Surrogate-model predictions

{"formula": "m-zirconia", "case": "S–Zr defect pair (S_{O}–Zr_{i})", "xc": "ML-predicted HSE06", "binding energy E_b for (S_{O}–Zr_{i})^+2 from S_{O}^0 + Zr_{i}^+2 (> 0 is attractive) [eV]": 0.47}
{"formula": "silicon", "case": "Pd–Sn defect pair (Pd_{Si}–Sn_{Si})", "xc": "ML-HSE06", "binding energy E_b for (Pd_{Si}–Sn_{Si})^0 from Pd_{Si}^0 + Sn_{Si}^0 (> 0 is attractive) [eV]": 0.24}